Estimates, from a fitted model

For each compound: ML-estimated C12 [gigapascals]; ML-estimated formation enthalpy [eV per atom]; ML-estimated melting temperature [K]; ML-estimated thermal conductivity [W/(cm K)]
Cu2MnI | 47.7 -0.18 1004 0.098
AlCoLu | 56 -0.47 1441 0.136
LaAs₃O₉ | 60 -2.00 1239 0.0307
SnIn₂O₄ | 83 -1.76 1474 0.0309
NaCdF3 | 39.3 -2.62 1107 0.0227
Mg₀.₉₆Mn₀.₀₄O₂H₂ | 43.9 -1.89 995 0.129
NiZnTe₂ | 43.8 -0.35 1092 0.0490
La0.25Y0.75 [R-3m] | 26.1 -0.06 1464 0.099
Sn₇Mn₈La₂₁N₁₂ | 46.5 -1.10 1575 0.0156
Zn₁₇Sr₁₂Se₂₉ | 31.1 -1.44 1416 0.0124
Os₂Eu | 108 -0.10 2089 0.112
MnGe₀.₁₅C₀.₈₅O₃ | 95 -1.85 1303 0.0320
Nd₂Ge₂O₇ | 87 -2.90 1739 0.0221
cubic Re₃Bi₆.₁₂Te₀.₈₈ [Im-3m, cubic] | 53 0.15 1154 0.0148
Fe₀.₈₇Mn₀.₁₃ | 105 0.00 1604 0.366
CrSnNi | 79 -0.12 1253 0.061
Si0.6B0.4 | 70 -0.05 1378 0.258
Cu₂LaB₂Si | 70 -0.42 1637 0.179
ordered Mg₀.₇₅Zn₀.₂₅Se | 43.6 -1.33 1611 0.0495
Cd8Rh4Si | 84 -0.30 1179 0.179
F₂ | 3.57 -0.22 78.0 0.0233
HoB₂Pd₂C | 161 -0.55 1984 0.146
Mg3In2(SiO4)3 | 103 -2.87 2063 0.0417
Re3Sb7 | 76 0.02 1542 0.056